Estimates for ideal, clean interfaces

Formula	Theory	Remark	Work of separation [J/m^2]
IrGe(011) (Pnma)/Pt(111) (Fm3̄m) interface	ML-r2SCAN+rVV10	-	3.21
Al₂O₃(0001) (R3̄c)/Li₃Sb(111) (Fm3̄m) interface	ML-r2SCAN+rVV10	-	2.47
Pt(110) (Fm3̄m)/ZnAl₂S₄(110) (Fd3̄m) interface	ML-r2SCAN+rVV10	this method failed a lab check: work of separation	1.8
Li(110) (Im3̄m)/TiRu(111) (Pm3̄m) interface	ML-r2SCAN+rVV10	-	2.59
Ni(100) (Fm3̄m)/NbPd₃(101) (I4/mmm) interface	ML-r2SCAN+rVV10	-	5.05
HfMo₂(100) (Fd3̄m)/Ni₃Si(100) (Pm3̄m) interface	ML-r2SCAN+rVV10	-	5.09
TbHg(100) (Pm3̄m)/V₂GaC(101̄0) (P6₃/mmc) interface	ML-r2SCAN+rVV10	-	2.56
Pm-3m TbMg(100) on Fm-3m Pd(111)	ML-r2SCAN+rVV10	-	4.22